Surrogate-model predictions for possibly hypothetical materials.

formula	functional	remark	result
β-AlIn0.25Ga0.75O3/β-In0.25Ga1.75O3 on β-Al0.75Ga1.25O3(010)	an ML model of a dielectric-dependent hybrid + spin-orbit coupling	this method failed a lab check	valence band step from β-In0.25Ga1.75O3 to β-AlIn0.25Ga0.75O3 -0.05 eV
β-Al1.25In0.25Ga0.5O3/β-Al1.5Ga0.5O3 heterojunction, coherently strained to (−201)-oriented β-Ga2O3	an ML model of a dielectric-dependent hybrid + spin-orbit coupling	this method failed a lab check	valence band step from β-Al1.5Ga0.5O3 to β-Al1.25In0.25Ga0.5O3 0.26 eV
β-Al0.5In0.25Ga1.25O3/β-AlIn0.25Ga0.75O3 heterojunction, coherently strained to (010)-oriented β-AlGaO3	an ML model of a dielectric-dependent hybrid + spin-orbit coupling	this method failed a lab check	valence band step from β-AlIn0.25Ga0.75O3 to β-Al0.5In0.25Ga1.25O3 0.21 eV
Ca0.5Pb0.5Zr0.5Hf0.5O3/LaAl0.25Sc0.75O3 heterojunction, coherently strained to (001)-oriented PbSnO3	an ML model of a dielectric-dependent hybrid + spin-orbit coupling	this method failed a lab check	valence band step from LaAl0.25Sc0.75O3 to Ca0.5Pb0.5Zr0.5Hf0.5O3 0.98 eV
KTa0.25Nb0.75O3/LaAl0.25Sc0.75O3 on BaSnO3(001)	an ML model of a dielectric-dependent hybrid + spin-orbit coupling	this method failed a lab check	valence band step from LaAl0.25Sc0.75O3 to KTa0.25Nb0.75O3 0.26 eV
Ba0.5Pb0.5TiO3/SrSnO3 heterojunction, coherently strained to (001)-oriented PbSn0.5Ti0.5O3	an ML model of a dielectric-dependent hybrid + spin-orbit coupling	this method failed a lab check	valence band step from SrSnO3 to Ba0.5Pb0.5TiO3 1.54 eV
β-Al0.5Ga1.5O3/β-Al0.5In0.25Ga1.25O3 on β-Al1.5Ga0.5O3(−201)	an ML model of a dielectric-dependent hybrid + spin-orbit coupling	this method failed a lab check	valence band step from β-Al0.5In0.25Ga1.25O3 to β-Al0.5Ga1.5O3 -0.26 eV
SrSnO3/Ba0.5Sr0.5Hf0.75Ti0.25O3 heterojunction, coherently strained to (001)-oriented PbSnO3	an ML model of a dielectric-dependent hybrid + spin-orbit coupling	this method failed a lab check	valence band step from Ba0.5Sr0.5Hf0.75Ti0.25O3 to SrSnO3 -0.36 eV